Surrogate-model predictions

* monoclinic hafnium oxide, interstitial palladium diffusion, net charge 0: ML-predicted r2SCAN migration barrier 2.37 eV